All values below are estimates from a machine-learned model of what the named method would give, not calculations or measurements. Some random noise has been added.

With surrogate r2SCAN, the relaxed separation work for Sb(0001) deposited over 1.00 ML of B on Re-ended rhenium diboride-type ReB2(0001) (remark: not checked against measurements) is 1.7 J/m².
[surrogate r2SCAN+rVV10] The relaxed film-substrate work of separation for a film of Ni(111) on zircon-type HfSiO4(100) with Zr at a dose of 3.8e14 cm^-2 at the interface (remark: this method failed a lab check: a work of adhesion's change between two substrates) is 1.1 J/m².
The surrogate r2SCAN relaxed adhesion energy (work per area to split the interface, minimized over which surface keeps the impurity) for TiN(001)/Zr-ended orthorhombic perovskite-type SrZrO3(010) with an amount of B equivalent to 1/2 ML between film and substrate (remark: not checked against measurements) is 0.98 J/m2.
The surrogate r2SCAN relaxed film-substrate work of separation for the interface between Sb(0001) and W2C(111) (ζ-Fe2N structure) containing B at an areal density of 2.0 nm^-2 (remark: not checked against measurements) is 1.2 J/m2.
As for Rh(001) on CaF2(111) (fluorite structure) with 3.0e14 atoms/cm² of P where the two meet (remark: not checked against measurements), the relaxed work of separation with surrogate r2SCAN comes out at 0.1 J/m².
Going by surrogate r2SCAN, the work of separation for Bi(0001) in contact with PtSi(111) (MnP structure) across an interface containing H at a dose of 1.2e15 cm^-2 (remark: not checked against measurements) should be about 0.2 J/m².
Surrogate r2SCAN+rVV10 | the Ti(0001)/TiB(210) (FeB structure) interface after the addition of a sheet density of 2.6e14 B atoms per cm² (remark: this method has passed no lab check, and failed one on pairs that react) | relaxed separation energy per unit area | 4.9 J/m²
For the W(110)/C-ended W2C(110) (ζ-Fe2N structure) junction incorporating 6.3 O atoms per square nanometre (remark: this method has passed no lab check, and failed one on pairs that react), surrogate r2SCAN+rVV10 gives the work of adhesion (energy per area to part the interface into relaxed surfaces, leaving the impurity where the energy is lower) as about 2.0 J/m2.
Note that the surrogate r2SCAN+rVV10 relaxed work of separation (cost per unit area of detaching the film, with the impurity on the more favourable face) for a layer of TiN(001) on a substrate of RuSi(110) (caesium chloride structure) with P at 0.46 monolayer coverage sandwiched between them (remark: this method has passed no lab check, and failed one on pairs that react) is 1.4 J/m².
Estimated film-substrate work of separation (including relaxation, with the impurity remaining on the surface where it is more stable) for Fe(110) on ZnF2(110) (rutile structure) with a sheet density of 1.2e15 H atoms per cm² between them (remark: not checked against measurements) (surrogate r2SCAN): 0.26 J/m².
The surrogate r2SCAN+rVV10 value of the relaxed film-substrate work of separation for RuAl(110)/rock salt-type TiC(001) with F at 5.4 atoms per nm² between film and substrate (remark: this method has passed no lab check, and failed one on pairs that react) is 0.7 J/m2.
Method: surrogate r2SCAN; property: relaxed work of adhesion; structure: the interface between Pt(001) and lithium niobate-type LiTaO3(10-10) containing an amount of N equivalent to 2/3 ML (remark: not checked against measurements); value: 0.0 J/m².
Estimated interfacial work of separation (both surfaces relaxed, impurity retained by the one that binds it more strongly) for the Sn(100)/C54-type TiSi2(001) boundary decorated with an amount of Cl equivalent to 1.08 ML (remark: not checked against measurements) (surrogate r2SCAN): about 0.3 J/m2.
The surrogate r2SCAN+rVV10 functional places the relaxed work of adhesion for the interface between Sb(0001) and C54-type TiSi2(111) containing H at 4.5 atoms per nm² (remark: this method has passed no lab check, and failed one on pairs that react) at 0.7 J/m².
In the surrogate r2SCAN description of TiN(001)/CrB-type VB(111) with N impurities at 1.2e15 cm⁻² between film and substrate (remark: not checked against measurements), the relaxed work of separation is 0.5 J/m2.
For a layer of Sb(0001) on a substrate of Nb-ended aluminium diboride-type NbB2(0001) with 1.1e15 Cl atoms per square centimetre sandwiched between them (remark: this method has passed no lab check, and failed one on pairs that react), surrogate r2SCAN+rVV10 gives the work of separation after relaxation as 0.4 J/m2.
The relaxed work of separation obtained with surrogate r2SCAN for Sn(100)/TaN(10-11) (ε-TaN structure) with 3/4 ML of C between film and substrate (remark: not checked against measurements) is 0.0 J/m².
Based on surrogate r2SCAN+rVV10, the relaxed interfacial work of separation for the Ni(111)/Hf-ended SrHfO3(101) (orthorhombic perovskite structure) interface after the addition of a sheet density of 9.8e14 S atoms per cm² (remark: this method failed a lab check: a work of adhesion's change between two substrates) is estimated at 0.43 J/m2.
